Estimates for ideal, clean interfaces

{"formula": "film of BaMgF4 (010) (Cmc2_1) on TiNiSn (110) (F-43m)", "xc": "surrogate r2SCAN+rVV10", "work of separation [J/m²]": 0.94}
{"formula": "film of ZrMo2 (110) (Fd-3m) on LaN (100) (Fm-3m)", "xc": "surrogate r2SCAN+rVV10", "remark": "this method failed a lab check: work of separation", "work of separation [J/m²]": 2.57}
{"formula": "film of CrO2 (110) (P4_2/mnm) on CuI (110) (F-43m)", "xc": "surrogate r2SCAN+rVV10", "remark": "this method failed a lab check: work of separation", "work of separation [J/m²]": 0.94}
{"formula": "film of Pt2B (10-10) (P6_3/mmc) on Au (110) (Fm-3m)", "xc": "surrogate r2SCAN+rVV10", "work of separation [J/m²]": 2.47}
{"formula": "film of KCl (110) (Fm-3m) on Te (10-10) (P3_121)", "xc": "surrogate r2SCAN+rVV10", "work of separation [J/m²]": 0.25}
{"formula": "I4/mmm Ba2ZrO4(001) on I4/mmm Sr4P2O(001)", "xc": "surrogate r2SCAN+rVV10", "work of separation [J/m²]": 0.8}
{"formula": "film of HgIn (01-12) (R-3m) on KLaS2 (10-11) (R-3m)", "xc": "surrogate r2SCAN+rVV10", "remark": "this method failed a lab check: work of separation", "work of separation [J/m²]": 0.57}
{"formula": "Fm-3m NiO(100) on Pnma AlO2H(100)", "xc": "surrogate r2SCAN+rVV10", "work of separation [J/m²]": 0.87}
{"formula": "film of NdB6 (111) (Pm-3m) on MgMoN2 (10-10) (P6_3/mmc)", "xc": "surrogate r2SCAN+rVV10", "remark": "this method failed a lab check: work of separation", "work of separation [J/m²]": 1.57}
{"formula": "film of Ni3Se2 (10-11) (R32) on PdAs2 (100) (Pa-3)", "xc": "surrogate r2SCAN+rVV10", "work of separation [J/m²]": 1.58}
{"formula": "film of Fe (100) (Im-3m) on ZrGe2 (021) (Cmcm)", "xc": "surrogate r2SCAN+rVV10", "work of separation [J/m²]": 3.09}
{"formula": "film of ThSe (100) (Fm-3m) on PdCoO2 (0001) (R-3m)", "xc": "surrogate r2SCAN+rVV10", "work of separation [J/m²]": 4.87}
{"formula": "film of ZrN (100) (Fm-3m) on LaZn (100) (Pm-3m)", "xc": "surrogate r2SCAN+rVV10", "work of separation [J/m²]": 2.13}
{"formula": "film of TaGe2 (10-10) (P6_222) on Nb5Se4 (110) (I4/m)", "xc": "surrogate r2SCAN+rVV10", "work of separation [J/m²]": 1.77}
{"formula": "film of ZrH2 (101) (I4/mmm) on ScAlCO (01-12) (R-3m)", "xc": "surrogate r2SCAN+rVV10", "remark": "this method failed a lab check: work of separation", "work of separation [J/m²]": 1.21}
{"formula": "film of CdSnAs2 (101) (I-42d) on Te (10-10) (P3_121)", "xc": "surrogate r2SCAN+rVV10", "work of separation [J/m²]": 0.42}